Estimates for ideal, clean interfaces

compound & theory & remark & W$_{sep}$ [J m-2] \\
\hline
film of hexagonal Zr(0001) on orthorhombic LaRhO$_{3}$(100) & ML-predicted r2SCAN+rVV10 & this method failed a lab check: work of separation & 5.87 \\
I-4 BAsO4(100) on P3121 Se(10-10) & ML-predicted r2SCAN+rVV10 & - & 0.22 \\
F-43m CuCl(110) on Pnnm CaBr2(110) & ML-predicted r2SCAN+rVV10 & - & 0.23 \\
film of trigonal CdAs$_{2}$O$_{6}$(10$\bar{1}$0) on tetragonal TeO$_{2}$(100) & ML-predicted r2SCAN+rVV10 & - & 0.55 \\
Cmc21 K2S3(100) on F-43m VFeSb(110) & ML-predicted r2SCAN+rVV10 & - & 2.24 \\
film of tetragonal TaMoN(001) on monoclinic TaS$_{3}$(10$\bar{2}$) & ML-predicted r2SCAN+rVV10 & - & 0.77 \\
film of cubic LuPd(100) on tetragonal TaO$_{2}$(100) & ML-predicted r2SCAN+rVV10 & - & 2.33 \\
film of orthorhombic K$_{2}$S$_{3}$(010) on NaCl-type TmN(100) & ML-predicted r2SCAN+rVV10 & - & 0.62 \\